These calculated values have been blurred a little, so none is exact

approximate HSE06 gives the Ta<sub>Hf</sub>-Y<sub>Hf</sub> complex in m-HfO<sub>2</sub> an E<sub>b</sub> (energy cost of separating the pair) for (Ta<sub>Hf</sub>–Y<sub>Hf</sub>) (q = 0) formed from Ta<sub>Hf</sub> (q = +1) + Y<sub>Hf</sub> (q = -1) of 0.23 eV.
approximate r²SCAN predicts that interstitial Ru (Ru<sub>i</sub>) diffusion in 3C-SiC in F-43m, No. 216 (charge state +2) has a migration barrier for 3D percolation of 3.38 eV.